| formula | space group | theory | direct absorption coefficient at 589 nm [per μm] |
|---|---|---|---|
| orthorhombic GaOF | Pnnm | ML-r2SCAN+rVV10 shifted to the HSE06 gap | 0 |